Surrogate-model predictions

compound  symmetry  case  theory  remark  result
magnesium oxide  -  aluminum incorporated on the magnesium sublattice paired with titanium incorporated on the magnesium sublattice  surrogate hybrid DFT (HSE06)  -  binding energy for Al_Mg⁺ + Ti_Mg⁰ ⇌ (Al_Mg-Ti_Mg)⁺ (energy cost of separating the pair) 0.07 eV
theta-Al2O3  C2/m  interstitial vanadium (V, which isn't a vacancy) next to interstitial vanadium (V, which isn't a vacancy)  ML-predicted hybrid DFT (HSE06)  shallow levels aren't counted  donor level (+/0) above E_v 5.14 eV
wurtzite beryllium oxide  -  rhenium incorporated on the beryllium sublattice paired with scandium incorporated on the beryllium sublattice  surrogate hybrid DFT (HSE06)  shallow levels aren't counted  triple donor level (3+/2+) above E_v 3.03 eV
aluminum nitride  -  niobium incorporated on the aluminum sublattice paired with tungsten incorporated on the aluminum sublattice  estimated hybrid DFT (HSE06)  shallow levels aren't counted  triple donor level (3+/2+) above E_v 2.27 eV
monoclinic ordered Hf₀.₅Zr₀.₅O₂  Pc, no. 7  aluminum incorporated on the zirconium sublattice paired with manganese incorporated on the zirconium sublattice, compositionally ordered alloy  ML-estimated hybrid DFT (HSE06)  shallow levels aren't counted  double donor level (2+/+) above E_v 0.62 eV
4H-SiC  P63mc  B on C's site next to interstitial Fe  ML-hybrid DFT (HSE06)  -  binding energy for B_C⁻ + Feᵢ⁰ ⇌ (B_C-Feᵢ)⁻ (energy cost of separating the pair) 0.32 eV
hexagonal lanthanum oxide  P3̄m1, no. 164  gallium incorporated on the lanthanum sublattice paired with zirconium incorporated on the lanthanum sublattice  ML-hybrid DFT (HSE06)  -  binding energy for Ga_La²⁻ + Zr_La⁻ ⇌ (Ga_La-Zr_La)³⁻ (energy cost of separating the pair) 0.27 eV
wurtzite GaN  P63mc  In on Ga's site next to interstitial Ni  ML-estimated hybrid DFT (HSE06)  shallow levels aren't counted  donor level (+/0) below E_c 1.38 eV
molybdenite (molybdenum disulfide)  P6₃/mmc, no. 194  manganese incorporated on the molybdenum sublattice paired with phosphorus incorporated on the sulfur sublattice  ML-estimated hybrid DFT (HSE06)  -  binding energy for Mn_Mo⁰ + P_S⁻ ⇌ (Mn_Mo-P_S)⁻ (energy cost of separating the pair) 0.11 eV
CaF2  Fm-3m  O on F's site next to Sb on Ca's site  ML-predicted hybrid DFT (HSE06)  shallow levels aren't counted  transition level (2-/4-) above E_v 9.19 eV
monoclinic IGZO  P2/m, no. 10  calcium incorporated on the gallium sublattice paired with selenium incorporated on the oxygen sublattice, compositionally ordered alloy  surrogate hybrid DFT (HSE06)  -  binding energy for Ca_Ga⁻ + Se_O⁺ ⇌ (Ca_Ga-Se_O)⁰ (energy cost of separating the pair) 0.64 eV
germanium  -  substitutional carbon impurity paired with interstitial carbon  ML-hybrid DFT (HSE06)  -  binding energy for C_Ge⁰ + Cᵢ⁻ ⇌ (C_Ge-Cᵢ)⁻ (energy cost of separating the pair) 1.43 eV